According to ML-r²SCAN+U, monoclinic SrRuF5 (space group P21/c) has a conduction-band density-of-states effective mass of 20.2 m_e.
According to ML-r²SCAN+U, AlNbF6 (space group P-1) has a conduction-band density-of-states effective mass of 12.9 m_e.